Estimates, from a fitted model

# ML-estimated T_m [K]; ML-estimated volume per atom [Å³]; ML-estimated Debye temperature [K]; ML-estimated total thermal conductivity [W/(cm K)]
LiErS2: 1843, 20.3, 310, 0.030
SbF5: 374, 15.06, 230, 0.026
ErPt: 2210, 20.9, 210, 0.30
Al0.5In0.5As: 1367, 25.0, 300, 0.080
RbHCBr3: 434, 26.9, 130, 0.0069
phosphorus pentachloride: 252, 28.0, 160, 0.012
Tb26In9Te8: 1817, 28.3, 210, 0.067
CrI4 (P21/c, No. 14): 666, 36.0, 120, 0.009